# Learned estimates of DFT results for real and hypothetical materials (not simulated directly)

Calculations on a P_In center in In2NP (R3m) (in the growth environment that most promotes this defect) with ML-r²SCAN+rVV10 with HSE06 band edges (remark: further charges may be stable) yield an E_form (E_F at midgap) of 0.8 eV.